Surrogate-model predictions (not first-principles results).

SrTeSe2 in #6, As substituting for Se, in the growth that favours it most by ML-r2SCAN+rVV10 with HSE06 band edges (remark: further charges may be stable) → formation energy with Fermi level in mid gap 0.94 eV
CaFeO4 in I41/a by ML-r2SCAN+U and HSE06 → static dielectric constant 13.2
MgZn4In in #216 by ML-r2SCAN → plasma frequency 8.57 eV
amorphous Zr0.9P0.1O2.05 on 4H-SiC by ML-r2SCAN with hybrid band edges (remark: a learned potential made the glass; this method failed a lab check) → electron barrier 0.58 eV